Neural-network predictions for known or invented materials (not simulated directly):

1. PtCuSe5 (Cmcm): ML-r²SCAN+rVV10 estimated band gap 0.00 eV
2. Nb2AlSb3 (P-4m2): ML-r2SCAN estimated band gap 0.00 eV
3. DyMo2SbO9 (C2/c): ML-r2SCAN (remark: 4f levels left out) estimated band gap 3.42 eV
4. PdRuMoO6 (Pc): ML-r2SCAN estimated band gap 0.00 eV
5. Sc4TiZnAg2Te10 (P2_1/c): ML-r2SCAN estimated band gap 0.16 eV
6. Zn6SbIO12 (P2_12_12_1): ML-r²SCAN+rVV10 estimated band gap 1.52 eV
7. Li5Pd4As (P4/m): ML-r2SCAN estimated band gap 0.00 eV
8. BaAg4O3 (Cmcm): ML-r²SCAN+rVV10 estimated band gap 0.94 eV